Estimated by a model fitted to DFT

{"compound": "rutile SnO2", "space_group": "P42/mnm", "system": "As on O's site next to a vacancy of Sn", "method": "ML-predicted HSE06", "neutral binding energy [eV]": 5.9}
{"compound": "4H-SiC", "space_group": "P63mc", "system": "B_Si-Ga_C complex", "method": "ML-HSE06", "binding energy (positive if they attract) (B_Si(-1) + Ga_C(0) → B_Si–Ga_C(-1)) [eV]": 1.27}
{"compound": "monoclinic ZrO2", "space_group": "P21/c", "system": "Cl interstitial beside a Be atom occupying a Zr site", "method": "ML-HSE06", "reaction energy gain for Be_Zr(-2) + Cl_i(-1) → Be_Zr–Cl_i(-3) [eV]": 0.66}
{"compound": "cubic In2O3", "system": "nearest-neighbor pair of an Y atom occupying an In site and Ga substituting for In", "method": "ML-estimated HSE06", "binding energy of the +1 complex [eV]": 0.15}